{"formula": "SnCaSbP", "sg": "R3m", "xc": "ML-r2SCAN+rVV10", "hole mass (in the ab plane) [m_e]": 0.40}
{"formula": "MnTl3F7", "sg": "P4/mbm", "xc": "ML-r2SCAN+rVV10", "magnetisation [T]": 0.212}
{"formula": "Sc2Zn2Rh3", "sg": "Cmcm", "xc": "ML-r²SCAN", "permittivity at 633 nm (ε1)": -3.4}
{"formula": "ZrV2Mn3", "sg": "P4/mmm", "xc": "ML-r²SCAN", "interband ε2 (1.25 eV)": 24.8}